README: all listed values are machine-learned estimates of what the stated method would give and should not be cited as calculations or measurements. Some random noise has been added.

The work of separation (relaxed separated slabs minus the joined interface, per unit area, with the impurity on its preferred side) that ML-r2SCAN+rVV10 assigns to a layer of La(111) on a substrate of HfC(001) with an amount of H equivalent to 0.71 ML sandwiched between them (remark: this method has passed no lab check, and failed one on pairs that react) is 2.30 J/m².
For a niobium–fluorine defect pair (Nb_i–F_C) in 3C-SiC, the ML-DFT-HSE06 complex binding energy (neutral pair from neutral constituents, > 0 is attractive) is 3.7 eV.
If you need the interstitial detachment energy (cost of moving the added interstitial far from the cluster, all species neutral) for an interstitial Cr atom added to the Ga3V complex in diamond-cubic Ge (Fd-3m), ML-DFT-HSE06 gives 2.3 eV.
Applied to an interstitial Zr atom located at the Si(001)/BaSi₆ (relaxed from COD 8103027) boundary (remark: an idealized interface), ML-DFT-r2SCAN gives the solute segregation energy (energy with the dopant at its preferred interface site less that with it in the semiconductor) as -1.7 eV.
Here the relaxed separation work (lower of the values for leaving the impurity on the film or on the substrate) for the interface between Cu(001) and V₂C(111) containing O at a coverage of 0.86 ML (remark: not checked against measurements) is given by ML-DFT-r2SCAN as 0.9 J/m².
For the defect-pair binding energy of substitutional Ti on the Te site and the Bi_Mo substitutional defect in adjacent positions in the ML MoTe₂ lattice (remark: all defects neutral), ML-DFT-HSE06 yields 1.1 eV.
For a system consisting of Be substituting for Si at the buried interface of Cd-covered Si(001) (remark: an idealized interface), the ML-DFT-r2SCAN interface segregation energy (referenced to the dopant inside the semiconductor, negative if the best interface site attracts it) is -1.5 eV.
Density functional theory with ML-DFT-HSE06 puts the stepwise interstitial binding energy for diamond cubic Si (Fd-3m) containing a single W interstitial attached to the As2V complex (remark: all defects neutral) at 2.24 eV.
Within ML-DFT-r2SCAN, the dopant segregation energy (best interface site relative to the semiconductor interior, negative if the interface is preferred) for the LaGe (relaxed from COD 7222537)/SiGe(001) interface with Mn at an interstitial site (remark: an idealized interface) comes to -1.72 eV.
Estimated complex binding energy (energy cost of separating the pair) for neutral pair from neutral constituents for a Ba–Mo defect pair (Ba_Ge–Moᵢ) in diamond-cubic germanium (Fd3̄m, no. 227) (ML-DFT-HSE06): 2.2 eV.
For Au(111) bonded to ReO₃(110) with S impurities at 1.4e15 cm⁻² in between (remark: not checked against measurements), the relaxed separation work (lower of the values for leaving the impurity on the film or on the substrate) expected from ML-DFT-r2SCAN is 0.1 J/m².
